Estimated by a model fitted to DFT

Calculations on titanium substituting for zirconium beside scandium at a hafnium site in Hf0.5Zr0.5O2 in hafnia's polar orthorhombic form, with Hf and Zr in alternate (001) planes with ML-HSE06 (remark: shallow levels aren't counted) yield a transition level above valence band (-2/-3) of 5.32 eV.
With ML-HSE06, we obtain for the C_i-Cl_i complex in germanium (remark: shallow levels aren't counted) a transition level above valence band (0/-1) of 0.58 eV.